Estimates for ideal, clean interfaces

At the surrogate r²SCAN+rVV10 level, ScAl₃(111) on Al(110) shows a work of separation W_sep of 1.8 J m⁻².
According to surrogate r²SCAN+rVV10, Ru(101̄0) on CuS₂(110) has a work of separation W_sep of 3.4 J m⁻².